# ML estimates for materials that may not exist (not simulated directly)

At the ML-r2SCAN+rVV10 level, tetragonal barium platinum sulfide Ba3PtS2 (211) [I4/mmm] shows a surface energy σ of 0.61 J m⁻².
At the ML-r²SCAN level, orthorhombic calcium cadmium nitride Ca7Cd3N2 (100) [Cmmm] shows a surface energy σ of 0.63 J m⁻².
At the ML-r²SCAN level, the (02-21) surface of Pd2RhGa3 [R-3m] shows a surface energy σ of 1.19 J m⁻².
According to ML-r²SCAN, monoclinic strontium bismuth oxide Sr2Bi2O5 (011) [P21/c] has a surface energy σ of 0.51 J m⁻².
At the ML-r²SCAN level, hexagonal intermetallic NiRh2 (0001) [P63/mmc] shows a surface energy σ of 2.02 J m⁻².
According to ML-r²SCAN, cubic In4SiS4 (111) [Pa-3] has a surface energy σ of 0.57 J m⁻².
According to ML-r²SCAN, tetragonal potassium magnesium phosphide KMg4P3 (112) [P4/mmm] has a surface energy σ of 0.58 J m⁻².
According to ML-r²SCAN, hexagonal bismuth copper telluride BiCuTe2 (0001) [P6322] has a surface energy σ of 0.17 J m⁻².
According to ML-r²SCAN, monoclinic Te4Pt3Ga2 (10-1) [P2/m] has a surface energy σ of 0.38 J m⁻².
According to ML-GGA-PBEsol, tetragonal intermetallic YScPdZn (105) [P4mm] has a surface energy σ of 1.30 J m⁻².
At the ML-r²SCAN level, the (01-18) surface of PtSiO4 [R-3m] shows a surface energy σ of 1.20 J m⁻².
According to ML-r2SCAN+rVV10, trigonal potassium silver yttrium bromide KAgYBr5 (01-14) [P3121] has a surface energy σ of 0.24 J m⁻².